Approximate values from a learned model (not calculations)

Calculations on stannite-type Cu2CdSnTe4 with ML-r²SCAN yield a high-frequency dielectric constant ε_∞ (r2SCAN) of 13.9. Calculations on Sr2FeCrO5 (space group P63/mmc) with ML-HSE yield an optical permittivity ε_opt of 4.48. With ML-r²SCAN, we obtain for Y2SnO2S3 (space group Pnma) an optical permittivity ε_opt of 5.84. With ML-r²SCAN, we obtain for Cs2KCeSiS5 (space group C2/c) an optical permittivity ε_opt of 3.95. Calculations on CdAg2SnTeSe3 (space group P1) with ML-HSE yield an optical permittivity ε_opt of 7.87. Calculations on Mg2MnFe3P2O11 (space group Cc) with ML-r2SCAN+U and HSE06 yield an optical permittivity ε_opt of 3.14. With ML-r²SCAN, we obtain for Cu2GaGePS3 (space group Cm) an optical permittivity ε_opt of 9.5. Calculations on GdCr3(BO3)4 (space group R32) with ML-HSE yield an optical permittivity ε_opt of 3.71. Calculations on Al5Sb4P (space group C2) with ML-r²SCAN yield an optical permittivity ε_opt of 9.7. With ML-r2SCAN and r2SCAN+rVV10, we obtain for BaSrSeO (space group R3m) an optical permittivity ε_opt of 4.42. With ML-r²SCAN, we obtain for BaBiScO4 (space group Pnma) a high-frequency dielectric constant ε_∞ (r2SCAN) of 4.89. With ML-r2SCAN+U and HSE06, we obtain for FeGeO3(OH) (space group Pm) an optical permittivity ε_opt of 4.16.